Estimates, from a fitted model

# ML-estimated lattice parameter [ångströms]; ML-estimated total thermal conductivity [W/(m K)]; ML-estimated modulus of compression [GPa]; ML-estimated enthalpy of formation [eV per atom]; ML-estimated melting point [K]
Bi1.37Sb0.55Ir0.14Co0.86 (Pa-3) = 7.89, 1.46, 96, -0.03, 990
Br3RhSn6 (R-3c) = 9.30, 4.57, 42.2, -0.52, 760
K2P3O8 (P4bm) = 8.81, 1.78, 29.0, -2.51, 910
SrLiAl3N4 (I41/a) = 7.71, 4.18, 132, -1.37, 1900
ScCu2Ge2 (I4/mmm) = 3.865, 34.8, 106, -0.45, 1300
Ba3Au2Br2O5 (I4/mmm) = 5.059, 1.35, 51, -1.86, 1300
As2FeS4 (P-3m1) = 5.967, 2.32, 30.4, -0.31, 820
BaLaZn4S7 (P31c) = 8.21, 0.84, 58, -1.49, 1500
CsHoF4 (P32) = 7.44, 1.45, 38.4, -3.93, 1200
NdCo4Ru (P6/mmm) = 5.255, 12.3, 137, -0.11, 1500
Sm10S3 (R-3m) = 5.759, 5.6, 56, -1.04, 1700
FeAsRh (P-62m) = 6.117, 4.57, 155, -0.35, 1300
Cu2Bi2Nd (I4/mmm) = 4.591, 17.9, 72, -0.42, 1200
Ge2In6RhI9 (Fm-3m) = 11.06, 0.423, 20.6, -0.48, 670
HoCo2.4Al2.6 (P6/mmm) = 4.944, 26.9, 121, -0.52, 1700
Ru0.24Pt0.76 (Fm-3m) = 4.036, 55, 279, 0.04, 1900